Calculated results with some random noise added

monoclinic HfO2 (P21/c), S on O's site next to interstitial O by approximate HSE06 (remark: S_O–O_i(0) has rearranged away from the named sites) -> charge-state transition level (0/2-) referenced to the VBM 2.76 eV
4H-SiC, Ga_Si-C_Si associate by approximate HSE06 -> charge-state transition level (0/-) referenced to the VBM 0.36 eV
α-Al2O3 (R-3c), La on Al's site next to Ti on Al's site by approximate HSE06 -> charge-state transition level (0/-) referenced to the VBM 5.9 eV
α-quartz SiO2, Ga_Si-Al_Si associate by approximate HSE06 -> charge-state transition level (-/2-) referenced to the VBM 2.64 eV
diamond cubic Si, Si_i-In_Si associate by approximate HSE06 -> charge-state transition level (+/0) referenced to the VBM 0.84 eV
monoclinic ZrO2 (P21/c), Ca on Zr's site next to Si on Zr's site by approximate HSE06 (remark: the host may rearrange around Ca_Zr–Si_Zr(0)) -> charge-state transition level (0/2-) referenced to the VBM 1.63 eV
ordered Hf0.5Zr0.5O2 (#7), Ta_Hf, modeled as an ordered alloy by approximate HSE06 -> charge-state transition level (0/-) referenced to the VBM 4.79 eV
rock-salt MgO, Ti_Mg-Na_Mg associate by approximate HSE06 -> charge-state transition level (0/-) referenced to the VBM 6.12 eV
beta-Si3N4 (#176), Ge_Si-B_Si associate by approximate HSE06 (remark: some electrons of B_Si–Ge_Si(-3) may be the host's own) -> charge-state transition level (-/3-) referenced to the VBM 5.35 eV